Estimates, from a fitted model

ML-estimated a lattice parameter [ångströms]
Zr5MgSb3 (P6_3/mcm) is 8.9
Cu0.01Bi1.98Ga0.02Te2S (R-3m) is 4.20
POs (P6_3/mmc) is 3.44
DyBPt3 (Pm-3m) is 4.07
Mn3PH6PbCrO14 (R3m) is 8.6
CaMn4Cu2.55Fe0.45O12 (Im-3) is 7.4
La3W(BrO2)3 (P6_3/m) is 9.3
MgZrPd2In2 (I-42d) is 7.8